Estimated by a model fitted to DFT

ML-predicted HSE06 gives the B_C-Mn_i complex in 4H-SiC a binding energy in the neutral charge state of 2.67 eV.
surrogate HSE06 predicts that the F-on-O substitution with a single P atom replacing Sn as its nearest neighbour in rutile SnO2 has a pair binding energy for a Fermi level at mid-gap of 0.09 eV.
ML-predicted HSE06 gives a complex of a single F interstitial and the Al-on-In substitution at nearest-neighbour separation in InGaZnO4 (space group P2/m) (an ordered alloy) a charge-conserving binding energy for Al_In(0) + F_i(+1) → Al_In–F_i(+1) of 0.63 eV.
ML-HSE06 gives Ge replacing an Al atom next to a W_Al substitution in corundum (Al2O3) a binding energy, neutral complex from neutral partners of 0.97 eV.
ML-predicted HSE06 gives Li in place of one Ga atom paired with substitutional Zr on the Ga sublattice in wurtzite GaN a binding energy (attraction positive) for Li_Ga(0) + Zr_Ga(+1) → Li_Ga–Zr_Ga(+1) of 0.28 eV.
surrogate HSE06 gives the F-on-O substitution next to a single Zr atom replacing Ge in quartz-type GeO2 a E_B (neutral) of 0.45 eV.
ML-estimated HSE06 predicts that the Co interstitial and the Bi_Si substitutional defect side by side in diamond cubic Si (space group Fd-3m) has a binding energy (attraction positive) for Bi_Si(+1) + Co_i(+1) → Bi_Si–Co_i(+2) of -0.42 eV.
ML-estimated HSE predicts that a phosphorus-for-gallium substitution complexed with vanadium in an interstitial position in monoclinic gallium oxide has a binding energy (positive if they attract) (P_Ga(0) + vanadium_i(0) → P_Ga–vanadium_i(0)) of 1.08 eV.
surrogate HSE06 predicts that F replacing an O atom next to a Na_i interstitial in monoclinic ZrO2 has a binding energy evaluated at the conduction band's bottom of 0.35 eV.
ML-estimated HSE06 gives a lanthanum atom occupying a magnesium site next to phosphorus on the magnesium site in rock-salt MgO a binding energy at E_F = the conduction band's bottom of 2.1 eV.
ML-estimated HSE06 gives S on the O site next to a C interstitial in α-quartz SiO2 a binding energy of the pair in charge state -2 of 0.99 eV.
ML-predicted HSE06 predicts that one K atom in place of a host Sn atom immediately neighbouring the Si_Sn substitutional defect in litharge-type SnO has a binding energy at E_F = the conduction band's bottom of 0.32 eV.
ML-predicted HSE06 predicts that the Li_W-Na_i complex in bulk 2H-WS2 has an equilibrium binding energy at the valence band's top of 0.76 eV.
surrogate HSE06 predicts that the Fe_Ga-Ga_i pair in zinc-blende GaAs has a binding energy (positive if they attract) (between neutral defects) of 1.74 eV.
ML-estimated HSE06 predicts that the Mn_Al substitutional defect in the first coordination shell of In on the Al sublattice in wurtzite AlN has a binding energy (positive if they attract) (In_Al(0) + Mn_Al(0) → In_Al–Mn_Al(0)) of 0.07 eV.
estimated HSE06 gives the Al-on-Si substitution and the P_Si substitutional defect side by side in zinc-blende SiGe (space group F-43m) (an ordered alloy) a neutral binding energy of 1.41 eV.